Estimates for ideal, clean interfaces

compound; functional; remark; result
TeO3(01-12) [R-3c]/MgCN2(01-12) [R-3m] stack; ML-r2SCAN+rVV10; -; work per unit area to separate the interface into two free surfaces 1.29 J/m^2
Fm-3m ThN(100) on P63/mmc AuSn(0001); ML-r2SCAN+rVV10; -; work per unit area to separate the interface into two free surfaces 2.29 J/m^2
Pbcm CaNb2O4(100) on Fm-3m CaSe(100); ML-r2SCAN+rVV10; -; work per unit area to separate the interface into two free surfaces 0.69 J/m^2
V2GaC(0001) [P63/mmc]/NiSb(0001) [P63/mmc] stack; ML-r2SCAN+rVV10; -; work per unit area to separate the interface into two free surfaces 4.09 J/m^2
Mg(0001)/Ta-terminated Ta2N(0001) (ε-Fe2N structure) interface; ML-r2SCAN+rVV10; this method has passed no lab check, and failed one on pairs that react; reversible work per unit area to separate the interface into two free surfaces 3.09 J/m^2
R-3 Ba2BiSbO6(11-20) on F-43m AlSb(110); ML-r2SCAN+rVV10; -; work per unit area to separate the interface into two free surfaces 1.61 J/m^2
HfW2(100) [Fd-3m]/TiH2(101) [I4/mmm] stack; ML-r2SCAN+rVV10; -; work per unit area to separate the interface into two free surfaces 3.26 J/m^2
CuMnAs(100) [P4/nmm]/YCo5(0001) [P6/mmm] stack; ML-r2SCAN+rVV10; -; work per unit area to separate the interface into two free surfaces 3.36 J/m^2
Co2Al9(001) [P21/c]/CaPtO3(011) [Cmcm] stack; ML-r2SCAN+rVV10; this method failed a lab check: work of separation; work per unit area to separate the interface into two free surfaces 3.41 J/m^2
AgCoO2(10-10) [P63/mmc]/AgAlS2(101) [I-42d] stack; ML-r2SCAN+rVV10; -; work per unit area to separate the interface into two free surfaces 1.15 J/m^2
NiAs(10-10) [P63/mmc]/BaTiO3(210) [P4mm] stack; ML-r2SCAN+rVV10; this method failed a lab check: work of separation; work per unit area to separate the interface into two free surfaces 0.79 J/m^2
C2/m TaTe2(20-1) on P-3m1 PtTe2(0001); ML-r2SCAN+rVV10; -; work per unit area to separate the interface into two free surfaces 0.35 J/m^2
HoMg(110) [Pm-3m]/TiSi(001) [Pnma] stack; ML-r2SCAN+rVV10; -; work per unit area to separate the interface into two free surfaces 2.45 J/m^2
Sn(100)/V2C(110) (ζ-Fe2N structure) interface; ML-r2SCAN+rVV10; this method has passed no lab check, and failed one on pairs that react; reversible work per unit area to separate the interface into two free surfaces 2.73 J/m^2
MgH2(100) [P42/mnm]/PrSF(001) [P4/nmm] stack; ML-r2SCAN+rVV10; -; work per unit area to separate the interface into two free surfaces 0.66 J/m^2
F-43m NbFeSb(110) on P4/mmm K2PdCl4(201); ML-r2SCAN+rVV10; -; work per unit area to separate the interface into two free surfaces 0.9 J/m^2